Properties predicted by machine learning for real and hypothetical materials

1. MgGe(BO₃)₂ in R3̄, No. 148: ML-r²SCAN optical reflectivity at photon energies below Eg 0.078
2. BaVF₅ in C2/c, No. 15: ML-r2SCAN and HSE06 optical reflectivity at photon energies below Eg 0.0343
3. Ni₇Ti₆O₁₉ in P1̄, No. 2: ML-HSE06 optical reflectivity at photon energies below Eg 0.150
4. CaBe3O4 in P-62c: ML-HSE06 optical reflectivity at photon energies below Eg 0.069